Properties predicted by machine learning for possibly hypothetical materials (not calculations).

Calculations on v(V)[0] in ZnV3N in Cmcm (V-rich) with ML-DFT-r2SCAN yield a formation energy E_f of 2.32 eV.

With ML-HSE06 + SOC, we obtain for the Ge/In0.375Al0.625P0.75Sb0.25 heterojunction (substrate: Al0.375Ga0.625P(110)) (remark: this method failed a lab check) a hole barrier from Ge into In0.375Al0.625P0.75Sb0.25 of 0.61 eV.

Calculations on HfO2–SiO2–MgO–B2O3 glass (48.5 mol% HfO2, 28.9 mol% SiO2, 19.6 mol% MgO, 3.1 mol% B2O3) with ML-r2SCAN with HSE06's shift (remark: a learned potential made the glass; this method failed a lab check) yield an estimated E_Tauc of 5.89 eV.

Calculations on Sn7Zr3O20 in Cmmm with ML-DFT-r2SCAN yield a shear modulus of 97 GPa.

Calculations on C4H7TlO6 in Cc with ML-r2SCAN and r2SCAN+rVV10 yield a static dielectric constant κ of 6.9.

Calculations on PdCu2Sm2Rb3F16 in Cm with ML-r2SCAN+U yield an E_form of -3.02 eV/atom.

Calculations on Zn(Al) in Al2ReSi in P42/mnm with ML-DFT-HSE06 (remark: further charges may be stable) yield an ε(0/1+) − Ev of 0.20 eV.

With ML-DFT-HSE06, we obtain for Ba7BF17 in F-43m an estimated energy band gap of 8.03 eV.

Calculations on C on O's site in CuInPO3I in P-1 with an ML model of the study of a defect (r2SCAN+rVV10, against HSE06's band edges, with one trapped carrier's self-interaction removed) (remark: further charges may be stable) yield a mid-gap defect formation energy in the most favourable chemical-potential limit of 4.04 eV.

Calculations on a-Pr2Sr2O5 on 4H-SiC with ML-r2SCAN with hybrid band edges (remark: a learned potential made the glass; this method failed a lab check; 4f levels left out) yield an electron barrier from 4H-SiC into Pr2Sr2O5 of -0.48 eV.

Calculations on hexagonal Ti(0001)/antifluorite Na2O(110), lattice match 3 with ML-r2SCAN+rVV10 with HSE06 band edges (remark: this method failed a lab check) yield a ΦBn of 0.00 eV.

With ML-r2SCAN+rVV10, we obtain for HfO2–Y2O3–MgO–Ta2O5 glass (63.7 mol% HfO2, 20.6 mol% Y2O3, 11.2 mol% MgO, 4.4 mol% Ta2O5) (remark: a learned potential made the glass) an E of 132 GPa.

Calculations on the (100) facet of Ni2TiHf2 in Immm with ML-DFT-r2SCAN yield a γ_surf of 2.23 J/m².

With ML-r2SCAN with HSE06's shift, we obtain for amorphous As23Ge51Te26 (remark: a learned potential made the glass; this method failed a lab check) an estimated E_Tauc of 0.37 eV.

With ML-r2SCAN with HSE06 band edges, we obtain for the α-Ga2O3(0001)–Hf5Ga3 interface (remark: this method failed a lab check) a ΦBn of -0.03 eV.

With ML-r2SCAN+rVV10, we obtain for V(Cu)[0] in InCu4Sc5 in P4/mmm (Cu-rich) a formation energy E_f of 1.12 eV.